These calculated values have been blurred a little, so none is exact.

For reference, the approximate r²SCAN (Ansatz, relaxing) segregation energy per defect for a Σ11(113) grain boundary in iridium with phosphorus replacing the host atom at the most spacious site is -1.79 eV.
Density functional theory with approximate r²SCAN (Ansatz, grain ang: 15, mesh ang: 32, relaxed ang: 10) puts the segregation energy per defect for the Co Σ19(331) GB + N (interstitial, site 1) at -0.8 eV.
If you need the segregation energy per defect for the Mo Σ5(210) grain boundary with substitutional O at the tight site, approximate r2SCAN gives -2.98 eV.
The approximate r²SCAN (Ansatz, on a learned potential's structure, coarse mesh) segregation energy per defect for the Mo Σ13(134) GB with the atom at its compressed site removed (2× supercell) is -0.36 eV.
The predicted segregation energy per defect for the Mo Σ17(334) GB with S interstitials at both site 1 and site 3, using approximate r2SCAN, is about -2.64 eV.
If approximate r²SCAN (VASP, on a learned potential's structure, cutoff ev: 450, mesh ang: 32, semicore: True) is used for a Σ3(112) grain boundary in molybdenum with oxygen segregated to interstitial site 1, in a 2-fold cell, the resulting segregation energy per defect is about -1.47 eV.
The table lists the approximate r²SCAN (Ansatz, on a learned potential's structure, grain ang: 15, mesh ang: 32, relaxed ang: 10) segregation energy per defect for a Σ3(111) grain boundary in Mo with O in hole 1 and S in hole 3 and its roomy atom taken out and S for its tight atom as about -1.99 eV.
With the approximate r²SCAN (VASP, on a learned potential's structure, cutoff ev: 450, mesh ang: 32, semicore: True) functional, the segregation energy per defect for a Σ5(310) grain boundary in Mo with S for its roomy atom works out to -2.2 eV.
For the Ru(11-21) GB with S_Ru at the expanded site, the segregation energy per defect at the approximate r2SCAN level of theory is -1.91 eV.
For the Σ9(114) copper grain boundary containing an interstitial carbon impurity at position 1, the segregation energy per defect at the approximate LDA (VASP, on a learned potential's structure) level of theory is about -0.45 eV.
Note that the approximate r²SCAN+rVV10 (Ansatz, mesh ang: 32) segregation energy per defect for the Co Σ5(100) twist boundary co-doped with F (interstitial site 3), N (spacious substitutional site) and B (tight substitutional site) is -1.16 eV.
Q: What is the approximate r²SCAN (VASP, on a learned potential's structure, cutoff ev: 450, mesh ang: 32, semicore: True) segregation energy per defect for the Ru (10-12) GB + 2 O (interstitial, sites 1 and 2)? A: about -2.12 eV.
For a system consisting of the H-decorated Σ3(111) GB in Rh (interstitial position 1), the approximate r2SCAN segregation energy per defect is about 0.22 eV.
Next is the S-decorated (11-23) grain boundary of Ru (interstitial site no. 2), where approximate r2SCAN puts the segregation energy per defect at about -2.46 eV.
